ML-DFT-r2SCAN predicts that CaHgGe<sub>2</sub>F<sub>12</sub> (P-1, no. 2) has a cohesive energy with SOC of 4.05 eV/atom.

ML-r²SCAN+rVV10 with HSE06 band edges predicts that a film of cobalt disilicide (111) on NiSi<sub>3</sub>P<sub>4</sub> (102) (remark: this method failed a lab check) has a hole barrier height of 0.45 eV.